Estimates, from a fitted model

For each compound: ML-estimated band gap [eV]; ML-estimated thermal conductivity [W m⁻¹ K⁻¹]
ZnAl2S0.82Se3.18 = 3.56, 2.7
CoH2.88F0.12 = 2.30, 11
HgCo2S4 = 0.83, 3.0
SrB5.85N0.15 = 1.33, 19
Cs0.94Rb0.06SmCdSe3 = 2.46, 0.76
Nd5As2S9Br3 = 2.38, 0.9
GaAs0.82Sb0.18 [F-43m] = 0.98, 12
CsFeMo2O6 = 1.37, 2.8
Mg0.7Mn0.3SiN2 = 4.33, 10
In1.6Tl0.4Se3 = 1.75, 0.58
AgRhSnSe4 = 0.63, 0.9
NiS0.98Se0.02 = 0.26, 11
KNdTe2O6 = 3.62, 1.2
In0.8Ga0.2Sb0.2P0.8 = 1.10, 5.9
Sr1.95Ca0.05NiMoO6 = 2.09, 2.8
Nb2Tl3AgSe12 = 1.00, 0.59
Ba2FeSe4 = 0.80, 0.8
RuAsSe0.9S0.1 = 0.94, 9
K2CdSiTe4 = 1.86, 0.68
Rb2Ge2Cd3S8 = 2.94, 0.9
Li1.6N0.4CdGe = 0.93, 12
Sb8Sr0.1Pb8.9S21 = 1.43, 0.76
Rb0.7Cs0.3BiS2 = 1.29, 0.58